Surrogate-model predictions

Within ML-estimated r2SCAN+rVV10, cubic Mo(110)/tetragonal Hf5Te4(100) is found to have a W_sep of 2.1 J/m2.
Within ML-estimated r2SCAN+rVV10, tetragonal Ti3Ge(110)/monoclinic Lu2WO6(101) (remark: this method failed a lab check: work of separation) is found to have a W_sep of 2.6 J/m2.
orthorhombic CrB4(100)/cubic Ir(100) was studied in ML-estimated r2SCAN+rVV10, where its W_sep equals 6.41 J/m2.
orthorhombic TiGe2(010)/tetragonal TaRu(110) was studied in ML-estimated r2SCAN+rVV10, where its W_sep equals 3.52 J/m2.
Within ML-estimated r2SCAN+rVV10, Pm-3m ScPt3(100) on Pmmn Cu3Ge(001) is found to have a W_sep of 3.19 J/m2.
trigonal Ag2F(10-10)/trigonal BaZnO2(01-12) was studied in ML-estimated r2SCAN+rVV10 (remark: this method failed a lab check: work of separation), where its W_sep equals 1.42 J/m2.
P63/mcm Hf5Al3N(10-10) on I4/mcm Nb5Si3(110) was studied in ML-estimated r2SCAN+rVV10, where its W_sep equals 3.66 J/m2.
Within ML-estimated r2SCAN+rVV10, Pm-3m LaPd3(100) on Pm-3m Po(100) is found to have a W_sep of 1.88 J/m2.
Within ML-estimated r2SCAN+rVV10, hexagonal C(0001)/rhombohedral GeTe(11-20) (remark: this method failed a lab check: work of separation) is found to have a W_sep of 0.32 J/m2.
Zr(0001) on B-ended aluminium diboride-type YB2(0001) was studied in ML-estimated r2SCAN+rVV10 (remark: this method has passed no lab check, and failed one on pairs that react), where its W_sep equals 7.59 J/m2.
hexagonal Ru(10-11)/hexagonal Pd2Si(11-21) was studied in ML-estimated r2SCAN+rVV10, where its W_sep equals 4.25 J/m2.
Within ML-estimated r2SCAN+rVV10, cubic Al(110)/cubic Ac(100) is found to have a W_sep of 2.14 J/m2.